Estimated by a model fitted to DFT

Compound	Theory	Remark	Work of separation W_sep [J m-2]
cubic SrF2(110) on β-BaCu4S3(011)	surrogate r2SCAN+rVV10	-	0.44
Ce(111) bonded to OsO2(110) (rutile structure)	surrogate r2SCAN+rVV10	this method has passed no lab check, and failed one on pairs that react	4.92
cubic ZrB12(111) on cubic TiW(111) [bcc (111)]	surrogate r2SCAN+rVV10	-	5.71
Pbam Ru5Si3(110) on P4/nmm AgLaOS(001)	surrogate r2SCAN+rVV10	this method failed a lab check: work of separation	2.14
MAX-phase Ti2GaN(0001) on monoclinic Bi2O3(010)	surrogate r2SCAN+rVV10	this method failed a lab check: work of separation	2.22
hexagonal LiPd(10-10) on PbFCl-type CaHBr(001)	surrogate r2SCAN+rVV10	this method failed a lab check: work of separation	0.55
P4/mmm SrNb4O6(001) on Fm-3m La(100)	surrogate r2SCAN+rVV10	-	1.86
α-Mg3Sb2(0001) on trigonal Ge2As2Te5(0001)	surrogate r2SCAN+rVV10	-	0.42